Surrogate-model predictions

According to ML-estimated r2SCAN+rVV10, Pnma SrSnO3(001) on Pnma PrScO3(001) has a work of separation of 3.1 J/m^2. According to ML-estimated r2SCAN+rVV10, Sn-terminated 211 MAX-type titanium tin carbide (0001) covered by hafnium (0001) (remark: this method has passed no lab check, and failed one on pairs that react) has a work of separation of 3.4 J/m^2. At the ML-estimated r2SCAN+rVV10 level, I4/m Ta4N5(001) on Fm-3m PbSe(100) (remark: this method failed a lab check: work of separation) shows a work of separation of 1.1 J/m^2. According to ML-estimated r2SCAN+rVV10, Co2FeAl (110) [Fm-3m] on top of barium magnesium niobate (10-12) [P-3m1] (remark: this method failed a lab check: work of separation) has a work of separation of 1.4 J/m^2.